ML estimates for real and hypothetical materials (not calculations)

Crystal  Functional  Remark  W$_{sep}$ [J m⁻²]
F-43m YNiBi(110) on F-43m GaAs(110)  ML-r2SCAN+rVV10  this method failed a lab check  1.31
P42/nmc ZrO2(001) on P-3m1 SrZn2P2(0001)  ML-r2SCAN+rVV10  this method failed a lab check  0.67
distorted antiperovskite Ca$_{3}$AsN (100)/orthorhombic perovskite BaTiO$_{3}$ (010) junction  ML-r2SCAN+rVV10  this method failed a lab check  1.03
cation-ordered rock-salt Li$_{3}$NbO$_{4}$ (100)/cubic ZnS (110) junction  ML-r2SCAN+rVV10  this method failed a lab check  0.42
R-3c LaCuO3(10-14) on F-43m CdTe(100)  ML-r2SCAN+rVV10  this method failed a lab check  1.10
R-3m MoB2(10-14) on Immm Rb2PtS2(001)  ML-r2SCAN+rVV10  this method failed a lab check  0.55
tetragonal Hf$_{5}$Te$_{4}$ (110)/tetragonal Mo$_{5}$Si$_{3}$ (110) junction, lattice match 2  ML-r2SCAN+rVV10  this method failed a lab check  2.10
monoclinic Gd$_{3}$BiO$_{3}$ (100)/rhombohedral LaCuO$_{2}$ (01$\bar{1}$2) junction  ML-r2SCAN+rVV10  this method failed a lab check  1.11
cubic SrF$_{2}$ (110)/rhombohedral CuAlO$_{2}$ (11$\bar{2}$0) junction  ML-r2SCAN+rVV10  this method failed a lab check  0.95
high-temperature BaSiO$_{3}$ (001)/α-CaF$_{2}$ (110) junction, lattice match 4  ML-r2SCAN+rVV10  this method failed a lab check  0.85
TiO$_{2}$ (112) [I4$_{1}$/amd]/cubic HgF$_{2}$ (110) junction  ML-r2SCAN+rVV10  this method failed a lab check  1.25
P63/mmc Ti3SiC2(0001) on F-43m ZnS(100)  ML-r2SCAN+rVV10  this method failed a lab check  3.21
cubic ScAs (100)/tetragonal CuAl$_{2}$ (110) junction  ML-r2SCAN+rVV10  this method failed a lab check  1.38
P63mc InN(0001)B on R-3m CuInO2(01-12)  ML-r2SCAN+rVV10  this method failed a lab check  1.60
trigonal Li$_{2}$ZrF$_{6}$ (10$\bar{1}$0)/orthorhombic NiSi (111) junction  ML-r2SCAN+rVV10  this method failed a lab check  0.51
cubic LaS (100)/cubic Li$_{2}$Te (110) junction, lattice match 3  ML-r2SCAN+rVV10  this method failed a lab check  0.57
cubic ScPt$_{3}$ (110)/orthorhombic Ag$_{2}$SeO$_{4}$ (011) junction  ML-r2SCAN+rVV10  this method failed a lab check  2.40
cubic SrMg (100)/trigonal SrMg$_{2}$N$_{2}$ (0001) junction  ML-r2SCAN+rVV10  this method failed a lab check  1.09
cubic BaS (100)/yellow TlI (010) junction  ML-r2SCAN+rVV10  this method failed a lab check  0.42
P6/mmm YGa2(10-11) on P4/mmm TiAl(101)  ML-r2SCAN+rVV10  this method failed a lab check  2.56
hexagonal InN (11$\bar{2}$0)/monoclinic Ag$_{2}$SiS$_{3}$ (001) junction  ML-r2SCAN+rVV10  this method failed a lab check  0.88
hexagonal CdSe (10$\bar{1}$0)/hexagonal MoP (0001) junction  ML-r2SCAN+rVV10  this method failed a lab check  2.32
orthorhombic NiSi (111)/cubic PbS (100) junction, lattice match 2  ML-r2SCAN+rVV10  this method failed a lab check  1.38
C2/c Cu6Sn5(110) on P63mc InN(10-10)  ML-r2SCAN+rVV10  this method failed a lab check  1.96
hexagonal InGaO$_{3}$ (10$\bar{1}$2)/tetragonal SnO$_{2}$ (100) junction  ML-r2SCAN+rVV10  this method failed a lab check  2.13
4H SiC (10$\bar{1}$0)/tetragonal ScPO$_{4}$ (110) junction  ML-r2SCAN+rVV10  this method failed a lab check  1.11
cubic TiN (100)/high-temperature BaGeO$_{3}$ (001) junction  ML-r2SCAN+rVV10  this method failed a lab check  0.75
cubic CdSe (100)/cubic GeTe (110) junction  ML-r2SCAN+rVV10  this method failed a lab check  0.53
face-centered cubic Pb (110)/cubic BAs (111)B junction  ML-r2SCAN+rVV10  this method failed a lab check  1.26
orthorhombic LiB$_{3}$O$_{5}$ (210)/tetragonal Ba$_{2}$SnO$_{4}$ (001) junction, lattice match 2  ML-r2SCAN+rVV10  this method failed a lab check  0.84
tetragonal WSi$_{2}$ (001)/cubic Ag$_{2}$O (100) junction  ML-r2SCAN+rVV10  this method failed a lab check  3.85
R-3 CaSnO3(0001) on F-43m AlAs(100)  ML-r2SCAN+rVV10  this method failed a lab check  1.30